B0.64Ga0.36O1.5 glass was studied in ML-r²SCAN+rVV10 (remark: a learned potential made the glass), where its mass per unit volume equals 3.06 g/cm³.
Within ML-r2SCAN, orthorhombic Au13Ni9VAl [Amm2, No. 38] is found to have a room-temperature resistivity of 22.0 μΩ·cm.
monoclinic Zn3B2O6 [C2/c, No. 15] was studied in ML-HSE06, where its high-frequency dielectric constant equals 2.87.
monoclinic HfGa5Sc3ZnO15 [C2/m, No. 12] was studied in ML-r2SCAN, where its bulk modulus equals 160 GPa.
hexagonal Pm(0001) on a cubic AgI(110) substrate was studied in ML-r²SCAN+rVV10 (remark: this method failed a lab check), where its work of separation per unit area equals 1.69 J/m2.
Within ML-r2SCAN, Si and V on each other's sites in VSi [P213] (charge: 0) is found to have an energy required to interchange two atoms on nearby lattice sites of 3.13 eV.
an In0.0625Ga0.9375As0.0625Sb0.9375/In0.1875Al0.8125As0.875Sb0.125 heterostructure, coherently strained to (001)-oriented In0.375Ga0.625Sb was studied in ML-HSE06 with spin–orbit coupling (remark: this method failed a lab check), where its VBO (first layer relative to the second layer) equals 0.55 eV.
the cubic LaPd3(100)/rhombohedral Al2O3(01-12) interface, coincidence cell 4 was studied in ML-r²SCAN+rVV10 with HSE06 band edges (remark: this method failed a lab check), where its E_c − E_F at the interface equals 4.09 eV.
tetragonal Si3Ge(110) [diamond structure (100)]/cubic AlSb(100) was studied in ML-r²SCAN+rVV10 with HSE06 band edges, where its VBO (film relative to the substrate) equals 0.18 eV.
Within ML-r²SCAN+rVV10, BiMg2PI4 [P2/m] is found to have an elastic shear modulus of 13.5 GPa.
A (0 0 1) slab of triclinic CeGe3O8 [P-1, No. 2] was studied in ML-r2SCAN, where its surface energy equals 0.75 J/m2.
cubic ZnS(110)/tetragonal HgI2(001), coincidence cell 2 was studied in ML-r²SCAN+rVV10 with HSE06 band edges, where its VBO (film relative to the substrate) equals -0.33 eV.